crystal  symmetry  system  method  remark  charge-state transition level (0/-1) referenced to the VBM [eV]
triclinic Ba5Mo2N7  P-1, No. 2  Be_N  ML-HSE06  further charges may be stable  0.97
zincblende Sn0.5Ge0.5  -  Al_Ge  ML-r2SCAN with HSE06 band edges  further charges may be stable  0.01
monoclinic MgTa4Ni7O18  P2_1, No. 4  V_O  ML-DD-RSH-CAM  further charges may be stable  4.80
triclinic Ge3B13  P1, No. 1  V_Ge  ML-r2SCAN with HSE06 band edges  further charges may be stable  1.33
monoclinic ZnAs2  -  C_As  ML-HSE06  further charges may be stable  0.04
monoclinic AcCoN3  C2/m, No. 12  Co_i  ML-HSE06  further charges may be stable  1.44
Y6WO12  R-3  interstitial H  ML-DD-RSH-CAM  further charges may be stable  5.04
orthorhombic Mg2ZnO3  Cmc2_1, No. 36  N_O  ML-HSE06  further charges may be stable  2.43
triclinic Mg2Ta2O7  P1, No. 1  N_O  ML-HSE06  further charges may be stable  1.91
barium tetragermanate-type BaSi4O9  P321, No. 150  K_Ba  ML-r2SCAN with HSE06 band edges  further charges may be stable  1.43
zircon-type YVO4  -  Si_V  ML-HSE06  further charges may be stable  0.97
monoclinic ordered Sc0.25Ga0.75N  Cm, No. 8  Mg_Sc  ML-HSE06  further charges may be stable  0.62
monoclinic CaSb2F8  C2, No. 5  F_i  ML-r2SCAN+rVV10 with HSE06 band edges  further charges may be stable  1.78
Ag2MgSiTe4  I-42m  P on Si's site  ML-r2SCAN+rVV10 with HSE06 band edges  further charges may be stable  1.01
tetragonal CuScSiS4  I-4, No. 82  Cr_Sc  ML-r2SCAN with HSE06 band edges  further charges may be stable  1.96
monoclinic Ce2SiS5  P2_1/c, No. 14  Si_Ce  ML-r2SCAN with HSE06 band edges  further charges may be stable  2.29